Predictions of a model fitted to DFT (not first-principles results)

Crystal & Space group & System & Functional & Remark & Result \\
\hline
Nb6C5/β-Ga2O3(010) metal-semiconductor junction & - & - & ML-DFT-r2SCAN & - & specific interfacial energy 1.5 J m⁻² \\
K2RbNa6Ag3I12 & P-1 & - & ML-r2SCAN+rVV10 & - & effective mass of electrons 0.3 m_0 \\
amorphous B41Y30Si29 oxynitride with 14% N & - & - & ML-DFT-r2SCAN & a learned potential made the glass & DC dielectric constant 9 \\
Ti2Ga/ZnSe(001) metal-semiconductor junction & - & - & ML-r2SCAN with HSE06 band edges & this method failed a lab check & electron injection barrier 1.1 eV \\
Fe2RhBO6 & P21/c & - & ML-r2SCAN+U and HSE06 & - & high-frequency relative permittivity 5.9 \\
La3Ti12Ru6C5S3 & P-31m & - & ML-DFT-HSE06 & - & estimated Eg 0.0 eV \\
Rb2NaLa(BO3)2 & P21/c & (001) surface, from the bulk band edges & ML-DFT-HSE06 & - & ionization energy 4.8 eV \\
TiPuCl4 & P2/c & - & ML-DFT-HSE06 & - & estimated Eg 1.3 eV \\
a-Sc–Sb–Se (4 at.% Sc, 18 at.% Sb and 78 at.% Se) & - & - & ML-r2SCAN+D3 & a learned potential made the glass & energy of formation -0.1 eV/atom \\
BaSn4O8 & Cm & - & ML-DFT-HSE06 & - & estimated Eg 2.2 eV \\
YPt2 on 4H-SiC(0001) & - & - & ML-DFT-r2SCAN & - & specific interfacial energy 1.2 J m⁻² \\
Zn0.1875Cd0.8125Se/Al0.5Ga0.5As0.5625Sb0.4375 heterojunction grown on InP(001) & - & - & ML-HSE06 + spin-orbit coupling & this method failed a lab check & VBO (first layer − the second layer) -1.0 eV \\
PbInZr2(11-26) & R-3m & - & ML-r2SCAN+rVV10 & - & surface energy 1.3 J m⁻² \\
Zn5O4(0001) & P-3m1 & - & an ML model of the study of adsorption in HSE06+D4 (starting from r2SCAN's structures) & - & O* adsorption energy ΔE_ads (hybrid DFT, HSE06+D4) 1.9 eV \\
Nb(110) deposited on MgGa2O4(001) & - & - & ML-r2SCAN+rVV10 with HSE06 band edges & - & electron injection barrier 0.8 eV \\
GaAs0.625Sb0.375/Zn0.375Cd0.625Se heterojunction grown on InP(001) & - & - & ML-HSE06 + spin-orbit coupling & this method failed a lab check & VBO (first layer − the second layer) 1.2 eV \\
Mo2BS(10-12) & P63/mmc & - & ML-RPBE & - & Ead of H using RPBE -0.6 eV \\
GeRuRe3Os(001) & C2/m & - & ML-DFT-r2SCAN & - & work function 4.8 eV \\
In(110) [I4/mmm] on MgAl2O4(100) [Fd-3m] & - & - & ML-r2SCAN+rVV10 with HSE06 band edges & this method failed a lab check & electron injection barrier 2.8 eV \\
Tl2Ag2TiTe4 & P42/mcm & tellurium vacancy (V_{Te}) & ML-DD-RSH-CAM & further charges may be stable & (0/-) thermodynamic transition level above the valence band edge 1.1 eV \\
Nb3Ti on amorphous Al2O3 with 4.5 O/nm² between them & - & - & ML-DFT-r2SCAN & a learned potential made the glass; this method failed a lab check & effective work function (EWF) 4.0 eV \\
tungsten(IV) sulfide (WS2) & R3m & carbon replacing sulfur (C_{S}) & ML-r2SCAN+rVV10 with HSE06 band edges & further charges may be stable & (0/-) thermodynamic transition level above the valence band edge 0.4 eV \\
1L-WSSe (S side down) on a Ru(10-11) electrode & - & - & ML-r2SCAN+rVV10 with HSE06 band edges & this method failed a lab check & electron injection barrier 0.7 eV \\
Co3O2(BO3) & Pbam & - & ML-r2SCAN+U & without LO-TO splitting & highest-frequency Γ mode without LO–TO splitting 1395 cm^-1 \\
MgAl2C2 & P3 & - & ML-r2SCAN, quasi-harmonic to first order & - & direction-averaged linear expansion coefficient αL(300 K) computed with the r2SCAN functional 7 ppm/°C \\
BaSc2F8 & C2/m & (100) surface & ML-DFT-r2SCAN & - & ionization energy 9.2 eV \\
Al0.4375Ga0.5625As/AlAs heterojunction grown on In0.125Ga0.875As(001) & - & - & ML-HSE06 + spin-orbit coupling & this method failed a lab check & VBO (first layer − the second layer) 0.3 eV \\
Ru(0001) deposited on Ti-terminated CaTiO3(010) & - & - & ML-r2SCAN+rVV10 with HSE06 band edges & - & electron injection barrier 0.6 eV \\
CdPtO3(100) & P21/c & from the bulk band edges & ML-DFT-r2SCAN & - & ionization energy 5.4 eV \\
Rb2VNi2F12 & Cc & - & ML-r2SCAN+U and HSE06 & - & εs 7 \\
a-La–Ge–Te (36 at.% La, 26 at.% Ge and 38 at.% Te) & - & - & ML-r2SCAN with HSE06's shift & a learned potential made the glass; this method failed a lab check & estimated Tauc-plot optical bandgap 1.6 eV \\
SrCa6O11 & P63/mmc & - & ML-r2SCAN+U & - & average linear thermal expansion coefficient at 300 K 14 ppm/°C \\